Calculated results with some random noise added

S on the O site paired with an O atom at an interstitial site in baddeleyite-type HfO2 was studied in approximate HSE06 (remark: S_O–O_i(+6) has rearranged away from the named sites; S_O–O_i(+6) may not be converged; S_O(+8) may not be converged), where its binding energy (positive if they attract) (Fermi level at the host's own trapped hole's level) equals 1.29 eV.